Properties predicted by machine learning for possibly hypothetical materials:

We ran ML-HSE06 hybrid DFT on Al on Na's site in NaAlO2 (P63/mmc) (remark: further charges may be stable) and found that its transition level below conduction band (0/-1) is 0.50 eV.